ML-r2SCAN predicts that MgAl12O19 (P63mc) (at 300 K) has a phonon thermal conductivity of the isotopically pure crystal of 18.5 W m-1 K-1.
ML-r²SCAN+U gives Ba3ZnFe2O9 (P21/m) (at 300 K) a phonon thermal conductivity of the isotopically pure crystal of 2.11 W m-1 K-1.
ML-r2SCAN gives manganese cadmium tin oxide (MnCd2SnO7) (P1) a lattice contribution to the thermal conductivity at room temperature (directional average, single isotope per element, r2SCAN + BTE) of 3.06 W m-1 K-1.
ML-r2SCAN gives Sc2Ge2O7 (Fd-3m) (at 300 K) a phonon thermal conductivity of the isotopically pure crystal of 4.8 W m-1 K-1.
ML-r2SCAN predicts that SrCa12Cd4O29 (P21/c) (at 300 K) has a phonon thermal conductivity of the isotopically pure crystal of 2.66 W m-1 K-1.
ML-r2SCAN predicts that calcium palladium oxide (Ca2Pd3O8) (R-3m) (at 300 K) has a phonon thermal conductivity of the isotopically pure crystal of 26.6 W m-1 K-1.
ML-r²SCAN+rVV10 predicts that Cs5Nd2B3Se10 (R-3) (temperature: 300) has a lattice contribution to the thermal conductivity at room temperature (directional average, single isotope per element, r2SCAN + BTE) of 0.34 W m-1 K-1.
ML-r2SCAN gives Sr3GeTe4 (Pmn21) (at 300 K) a phonon thermal conductivity of the isotopically pure crystal of 1.02 W m-1 K-1.
ML-r2SCAN gives yttrium holmium oxide (YHoO3) (P63cm) (at 300 K) a phonon thermal conductivity of the isotopically pure crystal of 11.6 W m-1 K-1.
ML-r2SCAN gives Ga3B5O12 (R3) (temperature: 300) a lattice contribution to the thermal conductivity at room temperature (directional average, single isotope per element, r2SCAN + BTE) of 8.8 W m-1 K-1.
ML-r²SCAN+U gives TiCl2F (Immm) (at 300 K) a phonon thermal conductivity of the isotopically pure crystal of 8.2 W m-1 K-1.
ML-r²SCAN+rVV10 gives argyrodite Ag9GaSe6 (P213) (at 300 K) a phonon thermal conductivity of the isotopically pure crystal of 0.283 W m-1 K-1.
ML-r2SCAN predicts that Ba5SiO4Br6 (C2/c) (at 300 K) has a phonon thermal conductivity of the isotopically pure crystal of 0.55 W m-1 K-1.
ML-r2SCAN predicts that Ba12U4Cr7S30 (P-421m) (at 300 K) has a phonon thermal conductivity of the isotopically pure crystal of 1.14 W m-1 K-1.
ML-r2SCAN gives titanium niobium molybdenum oxide (TiNb2MoO10) (P-4m2) a lattice contribution to the thermal conductivity at room temperature (directional average, single isotope per element, r2SCAN + BTE) of 4.2 W m-1 K-1.
ML-r2SCAN gives lithium magnesium tin telluride (Li2MgSnTe4) (I-42m) a lattice contribution to the thermal conductivity at room temperature (directional average, single isotope per element, r2SCAN + BTE) of 4.5 W m-1 K-1.